{"formula": "β-Al0.5Ga1.5O3/β-AlIn0.5Ga0.5O3, coherently strained to (010)-oriented β-Al1.5In0.25Ga0.25O3", "xc": "an ML model of a dielectric-dependent hybrid+SOC", "remark": "this method failed a lab check", "electron barrier from the first layer into the second [eV]": -0.53}
{"formula": "PbZr0.75Ti0.25O3/KTa0.5Sb0.5O3, coherently strained to (001)-oriented La0.5Bi0.5LuO3", "xc": "an ML model of a dielectric-dependent hybrid+SOC", "remark": "this method failed a lab check", "electron barrier from the first layer into the second [eV]": 0.06}